Neither calculated nor measured, every value below is a machine-learned model's estimate of what the named method would find. Some random noise has been added.

For an interstitial C atom as a nearest neighbour of C at a site normally held by As in zinc-blende GaAs (remark: all defects neutral), the binding energy expected from ML-HSE06 is about 3.0 eV.
Evaluating the defect-defect binding energy for a single Hf atom replacing In immediately neighbouring interstitial Ta in crystalline InGaZnO4, with Ga and Zn ordered in rows (remark: all defects neutral) with ML-HSE06 gives -0.20 eV.
For the product of interstitial Cl falling into a vacancy on the O sublattice in In2O3 (Ia-3), ML-HSE06 gives the defect binding energy (pair and separate parts all uncharged, positive means bound) as about 5.3 eV.
For the impurity-modified work of separation for a film of Pb(001) on FeSi-type RhSi(110) with Cl impurities at 8.6e14 cm⁻² at the interface (remark: not checked against measurements), the ML-r2SCAN value is about 0.26 J/m².
